Values estimated by a neural network for real and hypothetical materials (not first-principles results):

Calculations on ScIr2 on β-Ga2O3(-201) with ML-DFT-r2SCAN yield an interface energy per unit area of -1.2 J/m^2.
With ML-DFT-r2SCAN, we obtain for a Rh$_{2}$Ge contact to SiGe(001) an interface energy per unit area of -0.1 J/m^2.
Calculations on a BeAu contact to InAlP$_{2}$(001) with ML-DFT-r2SCAN yield an interface energy per unit area of 0.7 J/m^2.
With ML-DFT-r2SCAN, we obtain for a Ru$_{2}$P contact to Ge(110) an interface energy per unit area of 0.7 J/m^2.
With ML-DFT-r2SCAN, we obtain for a LaC$_{2}$ contact to AlSb(110) an interface energy per unit area of -0.1 J/m^2.
Calculations on a Pd$_{3}$Sn contact to Si(001), with segregated In with ML-DFT-r2SCAN yield an interface energy per unit area of 0.2 J/m^2.
Calculations on a Ru$_{2}$Si contact to BeTe(001) with ML-DFT-r2SCAN yield an interface energy per unit area of 1.4 J/m^2.
With ML-DFT-r2SCAN, we obtain for a Pt$_{3}$In contact to BAs(001) an interface energy per unit area of 0.4 J/m^2.
With ML-DFT-r2SCAN, we obtain for a ScRh contact to AlGaSb$_{2}$(110) an interface energy per unit area of 0.4 J/m^2.
With ML-DFT-r2SCAN, we obtain for YB12 on diamond(110) an interface energy per unit area of 3.5 J/m^2.
Calculations on WNi4 on Si(001), with segregated W with ML-DFT-r2SCAN yield an interface energy per unit area of -0.1 J/m^2.
With ML-DFT-r2SCAN, we obtain for CaGe2 on InAs(001) an interface energy per unit area of -0.4 J/m^2.
With ML-DFT-r2SCAN, we obtain for a Pt$_{2}$Si contact to ZnTe(001) an interface energy per unit area of 1.0 J/m^2.
With ML-DFT-r2SCAN, we obtain for a Rh contact to CdTe(001) an interface energy per unit area of 0.9 J/m^2.
Calculations on a RuB$_{2}$ contact to H-terminated diamond(001) with ML-DFT-r2SCAN yield an interface energy per unit area of 2.7 J/m^2.
With ML-DFT-r2SCAN, we obtain for a La contact to ZnO(0001) an interface energy per unit area of -7.1 J/m^2.
Calculations on a Mg$_{2}$Au contact to ZnO(0001) with ML-DFT-r2SCAN yield an interface energy per unit area of -3.2 J/m^2.
Calculations on a ScIn$_{3}$ contact to InGaP$_{2}$(001) with ML-DFT-r2SCAN yield an interface energy per unit area of 0.2 J/m^2.
With ML-DFT-r2SCAN, we obtain for a LaZn contact to GaAs(001) an interface energy per unit area of -1.9 J/m^2.
Calculations on Ni3Sn4 on BP(110) with ML-DFT-r2SCAN yield an interface energy per unit area of 1.7 J/m^2.
Calculations on a FeB$_{4}$ contact to Si(110) with ML-DFT-r2SCAN yield an interface energy per unit area of 1.3 J/m^2.
With ML-DFT-r2SCAN, we obtain for a Pt$_{7}$Cu contact to Si(110), with segregated Sc an interface energy per unit area of -3.0 J/m^2.
Calculations on MoN on 3C-SiC(110) with ML-DFT-r2SCAN yield an interface energy per unit area of -2.0 J/m^2.
With ML-DFT-r2SCAN, we obtain for a Ti$_{4}$P$_{3}$ contact to GaAs(001) an interface energy per unit area of 0.8 J/m^2.